A fitted model's guesses for known or invented materials

| crystal | symmetry | method | hole mass [m_e] |
|---|---|---|---|
| orthorhombic BiPS3Te | Pbcn | ML-r²SCAN+rVV10 | 1.3 |
| rhombohedral B2MoS4 | R-3m | ML-r²SCAN+rVV10 | 0.7 |
| triclinic C17H13FO4S | P-1 | ML-r²SCAN+rVV10 | 11 |
| monoclinic CaMn4O5 | C2/m | ML-r²SCAN+U | 2.7 |
| monoclinic Mg2O8Te3 | C2/c | ML-r²SCAN+U | 3 |
| rhombohedral Au3F12Fr2Rb | R-3 | ML-DFT-r2SCAN | 16 |
| monoclinic F5LiSn | C2/c | ML-DFT-r2SCAN | 10 |
| orthorhombic CKPuSe3 | Cmcm | ML-r²SCAN+rVV10 | 2.1 |
| tetragonal Ag2AsNaO4 | I-42m | ML-DFT-r2SCAN | 1.5 |
| triclinic CoHg2O6Sn | P-1 | ML-DFT-r2SCAN | 4 |
| monoclinic Cs3RbSn2Zn2 | Pm | ML-DFT-r2SCAN | 1.7 |
| rhombohedral Bi2Cs2CuLi2Rb | R-3m | ML-r²SCAN+rVV10 | 1.0 |